- palladium dioxide (No. 58): ML-r²SCAN shear modulus 91 GPa
- Na2PtO2(001) covered by CaSe(100): ML-r²SCAN+rVV10 with HSE06 band edges valence offset (film less substrate) -0.07 eV